Learned estimates of DFT results for known or invented materials

With ML-r2SCAN meta-GGA, we obtain for NbLi2 in No. 191 (remark: without LO-TO splitting) an ω_max(Γ) of 500 cm^-1.
With ML-r2SCAN meta-GGA, we obtain for Ti3Fe5P4 in No. 6 (remark: without LO-TO splitting) an ω_max(Γ) of 445 cm^-1.
Calculations on AlO in No. 14 with ML-r2SCAN meta-GGA (remark: without LO-TO splitting) yield an ω_max(Γ) of 799 cm^-1.
Calculations on Rb2ZrSb2 in No. 21 with ML-r2SCAN+rVV10 (remark: without LO-TO splitting) yield an ω_max(Γ) of 226 cm^-1.
Calculations on Ba2SrMgW2O9 in No. 139 with ML-r2SCAN+U (remark: without LO-TO splitting) yield an ω_max(Γ) of 794 cm^-1.
With ML-r2SCAN meta-GGA, we obtain for HgZrS3 in No. 62 (remark: without LO-TO splitting) an ω_max(Γ) of 368 cm^-1.
Calculations on Sr2ZrSe2O2 in No. 2 with ML-r2SCAN+rVV10 (remark: without LO-TO splitting) yield an ω_max(Γ) of 651 cm^-1.
With ML-r2SCAN meta-GGA, we obtain for BeY2PtO5 in No. 127 (remark: without LO-TO splitting) an ω_max(Γ) of 846 cm^-1.
With ML-r2SCANh, we obtain for FrLiZnS2 in No. 119 (remark: without LO-TO splitting) an ω_max(Γ) of 387 cm^-1.
Calculations on P3AsSe6 in No. 160 with ML-r2SCAN+rVV10 (remark: without LO-TO splitting) yield an ω_max(Γ) of 465 cm^-1.
With ML-r2SCAN meta-GGA, we obtain for AcTe2 in No. 205 (remark: without LO-TO splitting) an ω_max(Γ) of 131 cm^-1.
Calculations on Au3P7 in No. 19 with ML-r2SCAN meta-GGA (remark: without LO-TO splitting) yield an ω_max(Γ) of 492 cm^-1.
Calculations on LaB3S6 in P21/c with ML-r2SCAN meta-GGA (remark: without LO-TO splitting) yield an ω_max(Γ) of 795 cm^-1.
Calculations on SiW3Se5S3 in No. 164 with ML-r2SCAN+rVV10 (remark: without LO-TO splitting) yield an ω_max(Γ) of 485 cm^-1.
Calculations on RbOF·3H2O in No. 14 with ML-r2SCAN+rVV10 (remark: without LO-TO splitting) yield an ω_max(Γ) of 3675 cm^-1.
With ML-r2SCAN meta-GGA, we obtain for LaGaOS2 in No. 57 (remark: without LO-TO splitting) an ω_max(Γ) of 633 cm^-1.
With ML-r2SCAN meta-GGA, we obtain for VAg2IrF8 in No. 2 (remark: without LO-TO splitting) an ω_max(Γ) of 584 cm^-1.
With ML-r2SCAN0, we obtain for Ra3SiO5 in No. 140 (remark: without LO-TO splitting) an ω_max(Γ) of 904 cm^-1.
With ML-r2SCAN meta-GGA, we obtain for SrCa2Bi2 in No. 164 (remark: without LO-TO splitting) an ω_max(Γ) of 174 cm^-1.
With ML-r2SCAN meta-GGA, we obtain for Gd2Mo2O9 in No. 2 (remark: without LO-TO splitting) an ω_max(Γ) of 920 cm^-1.
With ML-r2SCAN meta-GGA, we obtain for AgHfSi2O7 in No. 73 (remark: without LO-TO splitting) an ω_max(Γ) of 1092 cm^-1.
With ML-r2SCAN+rVV10, we obtain for Th2SnO5 in No. 2 (remark: without LO-TO splitting) an ω_max(Γ) of 642 cm^-1.
With ML-r2SCAN+U, we obtain for SrCa2(PO4)2 in No. 2 (remark: without LO-TO splitting) an ω_max(Γ) of 1110 cm^-1.
With ML-r2SCAN meta-GGA, we obtain for LaSc14BiO24 in No. 215 (remark: without LO-TO splitting) an ω_max(Γ) of 669 cm^-1.